This document contains no calculations or measurements, only machine-learned estimates of what each named method would give. Some random noise has been added.

ML-r²SCAN relaxed work of separation (cost per unit area of detaching the film, with the impurity on the more favourable face) for Ag(111)/ZrO₂(1̄11) (baddeleyite structure) with a sheet density of 4.5e14 Cl atoms per cm² between film and substrate (remark: not checked against measurements): 0.2 J m⁻².
ML-r²SCAN puts the relaxed work of separation (impurity left on the energetically preferred surface) for a layer of Sb(0001) on a substrate of LaPO₄(010) (monazite structure) with S at an areal density of 5.4 nm^-2 sandwiched between them (remark: not checked against measurements) at 0.12 J m⁻².
For NbB(111) (CrB structure) coated with Tl(0001), with C at 2.4 atoms per nm² at the boundary (remark: not checked against measurements), we find the ML-r²SCAN relaxed work of adhesion to be 1.12 J m⁻².
With ML-r²SCAN, the relaxed work of separation (cost per unit area of detaching the film, with the impurity on the more favourable face) for Bi(0001) on Pd₂Si(101̄1) (Fe2P structure) with S at 7.0 atoms per nm² trapped beneath the film (remark: not checked against measurements) is 0.2 J m⁻².
Within the ML-r²SCAN approximation, the film-substrate work of separation (including relaxation, with the impurity remaining on the surface where it is more stable) for Ti-terminated TiB₂(0001) (aluminium diboride structure) coated with Al(001), with Al at 9.5 atoms per nm² at the boundary (remark: not checked against measurements) takes the value 2.4 J m⁻².
The short answer is that the ML-r²SCAN relaxed separation work (lower of the values for leaving the impurity on the film or on the substrate) for the interface between Pt(111) and Ga-terminated Ti₂GaC(0001) (211 MAX structure) containing O at a coverage of 2/3 ML (remark: not checked against measurements) is about 2.0 J m⁻².
The short answer is that the ML-r2SCAN+rVV10 interfacial work of separation for the CuPd(110)/WO₃(010) (monoclinic tungsten trioxide structure) junction incorporating N impurities at 7.2e14 cm⁻² (remark: this method failed a lab check: a work of adhesion's change between two substrates) is 0.4 J m⁻².
The ML-r2SCAN+rVV10 data give the relaxed separation work for the Sn(100)/LiTaO₃(112̄0) (lithium niobate structure) interface with 1.4e15 C atoms per square centimetre (remark: this method failed a lab check: a work of adhesion's change between two substrates) as 0.63 J m⁻².
When CuPd(110) on RuO₂(100) (rutile structure) with N at a coverage of 0.38 ML trapped beneath the film (remark: this method has passed no lab check, and failed one on pairs that react) is treated with ML-r2SCAN+rVV10, the relaxed work of separation (impurity left on the energetically preferred surface) is 1.4 J m⁻².
When the Ag(111)-on-TiO₂(110) (rutile structure) interface carrying F at an areal density of 6.1 nm^-2 (remark: this method failed a lab check: a work of adhesion's change between two substrates) is treated with ML-r2SCAN+rVV10, the relaxed interfacial work of separation is about 1.5 J m⁻².
